Task: estimate the ML-r2SCAN result for Th3PtGa5 in P-62m, hexagonal.
Answer: reflectance at a wavelength of 650 nm 58.3 %

Q: What does ML-r2SCAN give for La3Ta2Ni6(103) surface in I4/mmm, tetragonal?
A: The tensile surface stress τ averaged over in-plane directions is 1.48 N/m.